Estimates for ideal, clean interfaces

crystal; theory; remark; result
Fm-3m Rh(100) on a Cmcm YGe3(001) substrate; surrogate r²SCAN+rVV10; -; separation work 4.06 J/m^2
P-3m1 ZrTe2(0001) on a Pm-3m FeNi3(110) substrate; surrogate r²SCAN+rVV10; -; separation work 1.76 J/m^2
F-43m GaN(100) on a R-3m RbLaS2(10-14) substrate; surrogate r²SCAN+rVV10; -; separation work 2.13 J/m^2
Al(001)–Zr-terminated SrZrO3(010) (orthorhombic perovskite type) interface; surrogate r²SCAN+rVV10; this method failed a lab check: a work of adhesion's change between two substrates; ideal work of separation (W_sep) 1.21 J/m^2
Pm-3m Ni3Si(111) on Pa-3 PdAs2(111); surrogate r²SCAN+rVV10; -; separation work 2.76 J/m^2
Fd-3m HfW2(100) on an I4/mmm ZrAl3(001) substrate; surrogate r²SCAN+rVV10; -; separation work 4.15 J/m^2
Fd-3m LiGa(111) on P4/mmm CoPt(100); surrogate r²SCAN+rVV10; -; separation work 3.15 J/m^2
Tl(0001)–YAlO3(010) (orthorhombic perovskite type) interface; surrogate r²SCAN+rVV10; this method failed a lab check: a work of adhesion's change between two substrates; ideal work of separation (W_sep) 1.11 J/m^2
C2/m CuAl(001) on a P63/mmc InSe(0001) substrate; surrogate r²SCAN+rVV10; this method failed a lab check: work of separation; separation work 0.74 J/m^2
Pm-3m ErMg(100) on a P63/mmc MoS2(0001) substrate; surrogate r²SCAN+rVV10; this method failed a lab check: work of separation; separation work 1.99 J/m^2
Pm-3m HfIr3(100) on Fddd Ag2SO4(011); surrogate r²SCAN+rVV10; this method failed a lab check: work of separation; separation work 2.32 J/m^2
I4/mmm Hf3Te2(001) on a Cmcm TiSi2(010) substrate; surrogate r²SCAN+rVV10; -; separation work 1.53 J/m^2
Pm-3m RuAl(100) on a Fm-3m La(100) substrate; surrogate r²SCAN+rVV10; -; separation work 4.43 J/m^2
Pm-3m VIr3(100) on a P21/c Ca3WO6(001) substrate; surrogate r²SCAN+rVV10; this method failed a lab check: work of separation; separation work 2 J/m^2
P63/mmc C(0001) on Pnma IrSi(011); surrogate r²SCAN+rVV10; -; separation work 0.4 J/m^2
Cmc21 HfGeTe4(010) on a R-3m TlBiS2(0001) substrate; surrogate r²SCAN+rVV10; -; separation work 0.2 J/m^2